# Properties predicted by machine learning for known or invented materials (not first-principles results)

ML-r²SCAN+rVV10 predicts that the Ta2Se/ZrS2 monolayer junction has a Wad (unrelaxed) of 0.43 J/m^2.
ML-DFT (r2SCAN) predicts that a nickel pernitride(0001) slab in P6222, #180 has a work function of 4.89 eV.